Values estimated by a neural network for known or invented materials.

Calculations on AgNbO3/PbZrO3 on KTa0.75Nb0.25O3(001) with an ML model of a dielectric-dependent hybrid + SOC (remark: this method failed a lab check) yield a CBO (PbZrO₃ − AgNbO₃) of 1.01 eV.

With an ML model of a dielectric-dependent hybrid + SOC, we obtain for the LaAl₀.₅Sc₀.₅O₃/SrHf₀.₅Sn₀.₅O₃ interface, coherently strained to (001)-oriented SrTiO₃ (remark: this method failed a lab check) a CBO (SrHf₀.₅Sn₀.₅O₃ − LaAl₀.₅Sc₀.₅O₃) of 0.00 eV.

Calculations on the KNbO₃/KSbO₃ interface, coherently strained to (001)-oriented PbHfO₃ with an ML model of a dielectric-dependent hybrid + SOC (remark: this method failed a lab check) yield a CBO (KSbO₃ − KNbO₃) of -1.80 eV.

With an ML model of a dielectric-dependent hybrid + SOC, we obtain for the β-(Al₀.₂₅Ga₀.₇₅)₂O₃/β-Al₀.₂₅In₀.₂₅Ga₁.₅O₃ interface, coherently strained to (010)-oriented β-In₀.₂₅Ga₁.₇₅O₃ (remark: this method failed a lab check) a CBO (β-Al₀.₂₅In₀.₂₅Ga₁.₅O₃ − β-Al₀.₅Ga₁.₅O₃) of -0.42 eV.

Calculations on β-AlIn0.25Ga0.75O3/β-Al0.5In0.5GaO3 on β-Ga2O3(001) with an ML model of a dielectric-dependent hybrid + SOC (remark: this method failed a lab check) yield a CBO (β-Al₀.₅In₀.₅GaO₃ − β-AlIn₀.₂₅Ga₀.₇₅O₃) of -0.57 eV.

Calculations on the Ca₀.₅Pb₀.₅Hf₀.₅Ti₀.₅O₃/NaNbO₃ interface, coherently strained to (001)-oriented AgNbO₃ with an ML model of a dielectric-dependent hybrid + SOC (remark: this method failed a lab check) yield a CBO (NaNbO₃ − Ca₀.₅Pb₀.₅Hf₀.₅Ti₀.₅O₃) of -1.14 eV.

Calculations on the SrHf₀.₅Ti₀.₅O₃/PbZrO₃ interface, coherently strained to (001)-oriented BaSn₀.₅Ge₀.₅O₃ with an ML model of a dielectric-dependent hybrid + SOC (remark: this method failed a lab check) yield a CBO (PbZrO₃ − SrHf₀.₅Ti₀.₅O₃) of -0.24 eV.

With an ML model of a dielectric-dependent hybrid + SOC, we obtain for the β-Ga₂O₃/β-(Al₀.₁₂₅Ga₀.₈₇₅)₂O₃ interface, coherently strained to (2̄01)-oriented β-Al₁.₂₅In₀.₅Ga₀.₂₅O₃ (remark: this method failed a lab check) a CBO (β-Al₀.₂₅Ga₁.₇₅O₃ − β-Ga₂O₃) of 0.17 eV.

Calculations on the β-Al₀.₂₅In₀.₂₅Ga₁.₅O₃/β-(Al₀.₇₅Ga₀.₂₅)₂O₃ interface, coherently strained to (2̄01)-oriented β-Al₀.₅In₀.₅GaO₃ with an ML model of a dielectric-dependent hybrid + SOC (remark: this method failed a lab check) yield a CBO (β-Al₁.₅Ga₀.₅O₃ − β-Al₀.₂₅In₀.₂₅Ga₁.₅O₃) of 0.97 eV.

With an ML model of a dielectric-dependent hybrid + SOC, we obtain for the β-(Al₀.₇₅Ga₀.₂₅)₂O₃/β-AlGaO₃ interface, coherently strained to (010)-oriented β-Al₀.₂₅Ga₁.₇₅O₃ (remark: this method failed a lab check) a CBO (β-AlGaO₃ − β-Al₁.₅Ga₀.₅O₃) of -0.39 eV.

Calculations on β-Al1.25In0.5Ga0.25O3/β-Ga2O3 on β-AlGaO3(−201) with an ML model of a dielectric-dependent hybrid + SOC (remark: this method failed a lab check) yield a CBO (β-Ga₂O₃ − β-Al₁.₂₅In₀.₅Ga₀.₂₅O₃) of -0.54 eV.

Calculations on the BiLuO₃/K₀.₅Na₀.₅TaO₃ interface, coherently strained to (001)-oriented LaScO₃ with an ML model of a dielectric-dependent hybrid + SOC (remark: this method failed a lab check) yield a CBO (K₀.₅Na₀.₅TaO₃ − BiLuO₃) of -0.77 eV.

Calculations on the K₀.₅Na₀.₅NbO₃/LaAl₀.₅Lu₀.₅O₃ interface, coherently strained to (001)-oriented SrHf₀.₅Sn₀.₅O₃ with an ML model of a dielectric-dependent hybrid + SOC (remark: this method failed a lab check) yield a CBO (LaAl₀.₅Lu₀.₅O₃ − K₀.₅Na₀.₅NbO₃) of 3.56 eV.

Calculations on the BaTiO₃/KTa₀.₇₅Sb₀.₂₅O₃ interface, coherently strained to (001)-oriented Ba₀.₅Sr₀.₅TiO₃ with an ML model of a dielectric-dependent hybrid + SOC (remark: this method failed a lab check) yield a CBO (KTa₀.₇₅Sb₀.₂₅O₃ − BaTiO₃) of 0.35 eV.

With an ML model of a dielectric-dependent hybrid + SOC, we obtain for the PbZr₀.₅Hf₀.₅O₃/LaAl₀.₂₅Y₀.₇₅O₃ interface, coherently strained to (001)-oriented PrScO₃ (remark: this method failed a lab check) a CBO (LaAl₀.₂₅Y₀.₇₅O₃ − PbZr₀.₅Hf₀.₅O₃) of 2.74 eV.

With an ML model of a dielectric-dependent hybrid + SOC, we obtain for the BiGaO₃/BaGeO₃ interface, coherently strained to (001)-oriented Ba₀.₅Ca₀.₅GeO₃ (remark: this method failed a lab check) a CBO (BaGeO₃ − BiGaO₃) of -2.37 eV.